Output of a DFT surrogate for possibly hypothetical materials (not simulated directly):

ML-DFT-r2SCAN predicts that MgZrCu2 (P63/mmc) has a figure of merit ρλ along the optimal transport axis of 14.2 ×10⁻¹⁶ Ω m².
ML-r²SCAN+U shifted to the HSE06 gap predicts that Ta<sub>3</sub>Ag<sub>2</sub>WS<sub>2</sub>O<sub>12</sub> (P4<sub>2</sub>mc) has an estimated absorption onset relative to the band gap of 0.359 eV.
ML-DFT-r2SCAN predicts that Y<sub>3</sub>ZnOs<sub>2</sub>Sn<sub>3</sub> (P-62m) has a real part ε<sub>1</sub> of the complex permittivity for 633 nm light of 3.7.
ML-r²SCAN+rVV10 predicts that Zr<sub>6</sub>Ni<sub>2</sub>Te<sub>3</sub>Se (I-4) has an E(lowest non-FM order) − E(FM) of 1 meV per magnetic atom.